Machine-learning estimates, not calculations

GaP(110)/LiO(11-20) was studied in estimated r²SCAN+rVV10, where its work of separation equals 0.76 J/m².
Within estimated r²SCAN+rVV10, Pm-3m HoMg(100) on I41/a SrWO4(001) (remark: this method failed a lab check: work of separation) is found to have a work of separation of 2.52 J/m².